Machine-learning estimates for materials that may not exist (not first-principles results).

ML-r2SCAN predicts that Na2B2Se3S in C2 has a maximum e33 over all directions of 0.43 C/m².